Rough figures, taken from calculations and perturbed at random

Formula	Space group	System	Functional	Remark	Transition level ε(+4/+3) measured from the VBM [eV]
monoclinic HfO2	P21/c	La on Hf's site next to N on O's site	approximate HSE06	La_Hf–N_O(+4) may not be converged; the host may rearrange around La_Hf–N_O(+3); the host may rearrange around La_Hf–N_O(+4)	0.66